Approximate values from a learned model for known or invented materials:

With ML-DFT-HSE06, we obtain for a Gd-for-Ag substitution (Gd_Ag) in AgCdCuSe4Si (space group I-4) (remark: further charges may be stable; 4f levels left out) a (0/1+) charge transition level above the VBM of 1.30 eV.